Neural-network predictions for materials that may not exist.

With ML-r2SCAN+rVV10, we obtain for cubic ZnS(110) with a ZnGeAs2(110) overlayer (remark: this method failed a lab check) a work of separation of 1.38 J/m².
Calculations on Zn2PN3(100) with a Ni(110) overlayer with ML-r2SCAN+rVV10 (remark: this method failed a lab check) yield a work of separation of 2.29 J/m².
With ML-r2SCAN+rVV10, we obtain for ZrMo2(111) with a TiC(100) overlayer (remark: this method failed a lab check) a work of separation of 3.89 J/m².
Calculations on SrCu2O2(100) with a LaZn5(10-10) overlayer with ML-r2SCAN+rVV10 (remark: this method failed a lab check) yield a work of separation of 1.98 J/m².
With ML-r2SCAN+rVV10, we obtain for BaMgF4(010) with a Pd2B(101) overlayer (remark: this method failed a lab check) a work of separation of 0.46 J/m².
With ML-r2SCAN+rVV10, we obtain for P63/mmc Hf(10-10) on F-43m YNiBi(110) (remark: this method failed a lab check) a work of separation of 2.71 J/m².
With ML-r2SCAN+rVV10, we obtain for cubic C(100) with an AlSb(110) overlayer, coincidence cell 2 (remark: this method failed a lab check) a work of separation of 2.62 J/m².
With ML-r2SCAN+rVV10, we obtain for ferroelectric orthorhombic HfO2(100) with a HfIr3(100) overlayer (remark: this method failed a lab check) a work of separation of 2.79 J/m².